Within ML-r2SCAN meta-GGA, amorphous Ta50Ba23Ti16Nb11 oxide (remark: a learned potential made the glass) is found to have a DC dielectric constant of 18.4.

TlTiF5 (Pnma) was studied in ML-r2SCAN+rVV10, where its bulk modulus B0 equals 33.3 GPa.

Within ML-r2SCAN with HSE06 band edges, diamond(110) covered by Rh₂Ge (remark: this method failed a lab check) is found to have a barrier height ΦBn of 4.24 eV.

Within ML-r2SCAN meta-GGA, the (32̄1̄2) facet of Y₇YbO₁₂ (No. 148) is found to have an IP of 4.66 eV.

Within ML-HSE06 hybrid DFT, Sc₄CS₃ (No. 139) is found to have a predicted energy gap of 0.00 eV.

Within ML-r2SCAN meta-GGA, the (101̄0) facet of LiIrAsP (No. 186) is found to have an electron work function of 3.98 eV.

Within ML-HSE06 hybrid DFT, the (100) facet of Ba₃IrO₆ (No. 14) (from the bulk band edges) is found to have an IP of 4.95 eV.

an Au(100) (Fm3̄m) contact on CaO(100) (Fm3̄m) was studied in ML-r2SCAN+rVV10 with HSE06 band edges (remark: this method failed a lab check), where its barrier height ΦBn equals 3.36 eV.

Within ML-r2SCAN+rVV10, SrBi₂O₄ (No. 12) is found to have a lattice contribution to the thermal conductivity at 300 K (directional average, single isotope per element, r2SCAN + BTE) of 3.15 W/(m·K).

Within ML-r2SCAN+rVV10, a two-layer BiTcTe₄ slab (remark: this method failed a lab check) is found to have a work of separation W_sep of 0.349 J/m2.

Within an ML model of a dielectric-dependent hybrid+SOC, the Ba₀.₅Pb₀.₅ZrO₃–SrZrO₃ heterointerface, coherently strained to (001)-oriented PbZrO₃ (remark: this method failed a lab check) is found to have a CBO (SrZrO₃ − Ba₀.₅Pb₀.₅ZrO₃) of 0.66 eV.

HoMg(110) (Pm3̄m) on top of WSe₂(0001) (P6₃/mmc), lattice match 2 was studied in ML-r2SCAN+rVV10 (remark: this method failed a lab check), where its W_sep equals 0.91 J/m2.